{"formula": "YAgSeS", "sg": "P21, monoclinic", "xc": "ML-r2SCAN meta-GGA", "average electron effective mass [m₀]": 0.5}
{"formula": "Ge4P9", "sg": "Pca21", "xc": "ML-r²SCAN+rVV10", "average electron effective mass [m₀]": 0.8}
{"formula": "PtCo2(BO3)2", "sg": "R-3, rhombohedral", "xc": "ML-r²SCAN+U", "average electron effective mass [m₀]": 5}
{"formula": "Zn16Ta7SbN24", "sg": "Pm", "xc": "ML-r2SCAN meta-GGA", "average electron effective mass [m₀]": 0.6}